Machine-learning estimates, not calculations

With estimated r2SCAN+rVV10, we obtain for Fm-3m ScS(100) on a Pnma BaCO3(101) substrate (remark: this method failed a lab check: work of separation) an ideal work of separation of 0.7 J/m².

Calculations on Pn-3m Ag2O(110) on a Fm-3m CaF2(110) substrate with estimated r2SCAN+rVV10 yield an ideal work of separation of 0.9 J/m².

With estimated r2SCAN+rVV10, we obtain for Fm-3m Ca(111) on a Pnma SrGd2O4(100) substrate (remark: this method failed a lab check: work of separation) an ideal work of separation of 1.3 J/m².

Calculations on Fm-3m ZrO2(110) on a P42/mmc PtS(101) substrate with estimated r2SCAN+rVV10 yield an ideal work of separation of 0.7 J/m².

Calculations on Fd-3m LaPt2(111) on a P-31m BaSb2O6(11-20) substrate with estimated r2SCAN+rVV10 (remark: this method failed a lab check: work of separation) yield an ideal work of separation of 3.4 J/m².

With estimated r2SCAN+rVV10, we obtain for C2/m TaSb2(10-1) on a C2/c ZnSiO3(100) substrate (remark: this method failed a lab check: work of separation) an ideal work of separation of 0.5 J/m².

With estimated r2SCAN+rVV10, we obtain for Au(001) on Li3PO4(110) (lithiophosphate structure) (remark: this method failed a lab check: a work of adhesion's change between two substrates) an ideal work of separation of 0.5 J/m².

With estimated r2SCAN+rVV10, we obtain for Im-3m Fe(111) on a P63/mcm Hf5Ge3(0001) substrate an ideal work of separation of 4 J/m².

With estimated r2SCAN+rVV10, we obtain for P4/mmm CoPt(101) on a Pnma MoGe2(001) substrate an ideal work of separation of 3.4 J/m².

Calculations on C2/m NbTe2(20-1) on a Pm-3m YB6(111) substrate with estimated r2SCAN+rVV10 yield an ideal work of separation of 0.6 J/m².

With estimated r2SCAN+rVV10, we obtain for Sr(111) on Li3PO4(110) (lithiophosphate structure) (remark: this method failed a lab check: a work of adhesion's change between two substrates) an ideal work of separation of 0.4 J/m².

Calculations on Pnma Ca3SiO(001) on a F-43m SiGe(110) substrate with estimated r2SCAN+rVV10 yield an ideal work of separation of 1.7 J/m².

Calculations on I41md TaP(001) on an Imm2 SrSi6N8(100) substrate with estimated r2SCAN+rVV10 (remark: this method failed a lab check: work of separation) yield an ideal work of separation of 3.7 J/m².

With estimated r2SCAN+rVV10, we obtain for Pnma Pt3Ge2(100) on Pm-3m CoGa(110) an ideal work of separation of 3 J/m².

Calculations on R-3m Y2C(10-14) on a Fd-3m LiGa(110) substrate with estimated r2SCAN+rVV10 yield an ideal work of separation of 1.5 J/m².

With estimated r2SCAN+rVV10, we obtain for La(001) on BaSO4(100) (baryte structure) (remark: this method failed a lab check: a work of adhesion's change between two substrates) an ideal work of separation of 0.9 J/m².

Calculations on P42/nmc ZrO2(100) on R-3c TeO3(01-12) with estimated r2SCAN+rVV10 yield an ideal work of separation of 1.5 J/m².

With estimated r2SCAN+rVV10, we obtain for Li(110) on Ni2B(112) (CuAl2 structure) (remark: this method has passed no lab check, and failed one on pairs that react) an ideal work of separation of 2.8 J/m².

With estimated r2SCAN+rVV10, we obtain for P4/mmm CuAu(001) on a R-3 Y6WO12(11-20) substrate (remark: this method failed a lab check: work of separation) an ideal work of separation of 1.4 J/m².

Calculations on P6/mmm ZrB2(10-11) on a Pnma FeB(001) substrate with estimated r2SCAN+rVV10 yield an ideal work of separation of 3.6 J/m².

With estimated r2SCAN+rVV10, we obtain for P6422 TaSi2(0001) on an I41md NbAs(001) substrate an ideal work of separation of 5 J/m².

Calculations on C2/m Pt3Si(110) on a Fm-3m ScSe(100) substrate with estimated r2SCAN+rVV10 yield an ideal work of separation of 2.6 J/m².

Calculations on Pnma LaAsTe(001) on a P63mc ZnS(10-10) substrate with estimated r2SCAN+rVV10 yield an ideal work of separation of 0.7 J/m².

With estimated r2SCAN+rVV10, we obtain for P63/mmc Pt2B(0001) on a P-6m2 ZrTe(10-10) substrate an ideal work of separation of 1.5 J/m².

With estimated r2SCAN+rVV10, we obtain for P63/mmc C(0001) on a P-3m1 Pr2O2Se(0001) substrate (remark: this method failed a lab check: work of separation) an ideal work of separation of 0.4 J/m².

With estimated r2SCAN+rVV10, we obtain for Cmcm TiSi2(010) on a Fm-3m ScN(100) substrate (remark: this method failed a lab check: work of separation) an ideal work of separation of 1.8 J/m².

Calculations on Pm-3m MgAu(111) on a P63/mmc Ti2InN(0001) substrate with estimated r2SCAN+rVV10 yield an ideal work of separation of 3.3 J/m².

With estimated r2SCAN+rVV10, we obtain for P63/mmc Nb2AlC(0001) on a F-43m BP(110) substrate (remark: this method failed a lab check: work of separation) an ideal work of separation of 3.6 J/m².

With estimated r2SCAN+rVV10, we obtain for Fm-3m TiC(100) on a Fm-3m Pb(111) substrate an ideal work of separation of 1.3 J/m².

With estimated r2SCAN+rVV10, we obtain for Fd-3m HfW2(111) on P21/m Ir4Si5(001) an ideal work of separation of 4.6 J/m².

Calculations on Im-3m Fe(100) on an Imm2 Cu2GeTe3(121) substrate with estimated r2SCAN+rVV10 yield an ideal work of separation of 2.3 J/m².

Calculations on Fm-3m Pb(100) on P63mc CdSe(10-10) with estimated r2SCAN+rVV10 (remark: this method failed a lab check: work of separation) yield an ideal work of separation of 0.5 J/m².